A neutral barium vacancy in Ba2MnO4 in I4/mmm, no. 139 (Ba-rich limit) was studied in ML-DFT-r2SCAN, where its formation energy E_f equals 8.55 eV.

BiInO2F2 in P2/c was studied in ML-r2SCAN+rVV10, where its estimated VBM–CBM gap equals 3.22 eV.